Estimates for ideal, clean interfaces

surrogate r²SCAN+rVV10 run on P6/mmm AlB2(10-11) on Cmcm ZrSi2(010) finished: work of separation = 2.8 J/m²
surrogate r²SCAN+rVV10 run on Au(111) on Ti-ended Ti2SnC(0001) (211 MAX structure) (remark: this method has passed no lab check, and failed one on pairs that react) finished: work of separation = 3.9 J/m²
surrogate r²SCAN+rVV10 run on Al(110) (Fm-3m)/SrTl(111) (Pm-3m) interface finished: work of separation = 1.4 J/m²
surrogate r²SCAN+rVV10 run on Hf3AlN(021) (Cmcm)/Ba2SnO4(001) (I4/mmm) interface (remark: this method failed a lab check: work of separation) finished: work of separation = 1.4 J/m²
surrogate r²SCAN+rVV10 run on P4/nmm InBi(102) on Cmcm ZrSi2(001) finished: work of separation = 1 J/m²
surrogate r²SCAN+rVV10 run on TaN(11-20) (P-6m2)/NbRh3(100) (Pm-3m) interface finished: work of separation = 4.3 J/m²
surrogate r²SCAN+rVV10 run on Cmc21 Ag5SbS4(110) on P-3m1 Ac2O3(0001) finished: work of separation = 0.9 J/m²
surrogate r²SCAN+rVV10 run on Pt(111)/molybdite-type MoO3(100) (remark: this method failed a lab check: a work of adhesion's change between two substrates) finished: work of separation = 0.7 J/m²
surrogate r²SCAN+rVV10 run on Au(100) (Fm-3m)/K2S3(010) (Cmc21) interface (remark: this method failed a lab check: work of separation) finished: work of separation = 0.8 J/m²
surrogate r²SCAN+rVV10 run on CuZn(110) on B-ended NbB2(0001) (aluminium diboride structure) (remark: this method has passed no lab check, and failed one on pairs that react) finished: work of separation = 2.8 J/m²
surrogate r²SCAN+rVV10 run on Ga(010)/rock salt-type TiC(110) (remark: this method has passed no lab check, and failed one on pairs that react) finished: work of separation = 3.3 J/m²
surrogate r²SCAN+rVV10 run on BaAg5(0001) (P6/mmm)/NaNO3(0001) (R-3c) interface (remark: this method failed a lab check: work of separation) finished: work of separation = 0.7 J/m²